Surrogate-model predictions for real and hypothetical materials

amorphous Fe29Co56P15 was studied in ML-r²SCAN (remark: a learned potential made the glass; the modulus is about 15% above a fully relaxed glass's), where its Young's modulus (Y) equals 158 GPa.
Within ML-r2SCAN+rVV10, Ti0.88Hf0.12O0.8N0.8 glass (remark: a learned potential made the glass) is found to have a Young's modulus (Y) of 162 GPa.
Within ML-r2SCAN+rVV10, amorphous Si95C5 at 2.458 g/cm³ (remark: a learned potential made the glass) is found to have a Young's modulus (Y) of 127 GPa.
Al34B38H28 glass (mass density 2.355 g cm⁻³) was studied in ML-r2SCAN+rVV10 (remark: a learned potential made the glass), where its Young's modulus (Y) equals 182 GPa.